Estimates, from a fitted model

Columns: ML-estimated bandgap [eV]; ML-estimated high-frequency dielectric constant; ML-estimated thermal conductivity [W/(m K)]; ML-estimated Debye temperature [K]
B5.7Al0.3P: 3.14 6.9 49 1181
Ba1 Cu1 O1 Se1: 1.10 6.2 1.6 230
BaIn2SiS6: 3.10 5.3 0.77 245
CsPS4: 2.97 3.8 1.1 158
Cs1 F1 H2 S1: 5.31 2.5 0.9 152
SrSiCdSe4: 2.91 5.7 0.78 212
SnHg3O2Br5.4Cl0.6: 2.45 4.2 0.36 121
In2Sn6H16C4N4O15: 3.36 3.5 1.3 251
Cr3 Cu2 Eu1 O12: 1.30 5.1 2.5 354
AlSb0.98N0.02: 1.42 10 22 293
Ti0.92B0.08O2: 3.31 5.4 4.3 625
Ag2 K1 Nb1 S4: 2.36 5.1 0.67 180
Ba2 In1 O6 Sb1: 3.08 4.1 5.9 477
LiMgBi0.85Sb0.15: 0.39 10 3.7 261
FeMnNi3O8 (P63mc): 0.95 6.7 4.4 491
Ag1 Au1 I4 O18 Si3: 2.49 3.7 1.5 263
C1 Cs1 F1 O3 Sr1: 6.36 2.5 1.2 293
Nd1.54Ti0.46O2.28N0.66 (Imma): 2.00 5.9 2.1 420
I6 Mo1 N1 O1 P1: 1.03 6.5 0.8 117
Ag2 Ba1 Se2: 1.63 6.9 0.64 182
Ba2La2HfTe7S6: 1.05 8 1.4 207
Cd1 Lu1 S4 Tb1: 2.50 5.4 2.3 238
Sb1.3As0.7Te3: 0.38 50 0.9 165
Cs1 Cu1 Sn1 Te3: 0.56 9 0.57 142
Ba1.8Sr0.2Mn3Sb2O2: 0.78 9 1.9 223
orthorhombic I0.95Br0.05 (Cmce, no. 64): 1.17 7.4 0.66 102
Al2 Ba1 S6 Sn1: 2.97 4.9 0.9 262
Ba3Sn0.95Ge0.05Sb2S8: 1.69 6.4 0.62 221
MoSe1.97Te0.03: 1.44 14 25 253
Cu3 Mn3 O14 S1 V2: 2.01 4.3 1.9 387
Cs2SnBr3.7Cl2.3: 3.51 3.0 0.56 118
B3 Cr1 O12 Sc2 Sr3: 3.46 3.4 2.8 552